Calculated results with some random noise added

m-ZrO$_{2}$, nearest-neighbor La$_{\mathrm{Zr}}$–La$_{\mathrm{Zr}}$ pair by approximate HSE06 → binding energy (positive if they attract) (La_Zr(-1) + La_Zr(-1) → La_Zr–La_Zr(-2)) -0.04 eV
C in Fd$\bar{3}$m, cubic, nearest-neighbor Be$_{\mathrm{C}}$–Ge$_{\mathrm{C}}$ pair by approximate HSE06 → binding energy (positive if they attract) (Be_C(-1) + Ge_C(0) → Be_C–Ge_C(-1)) 1.36 eV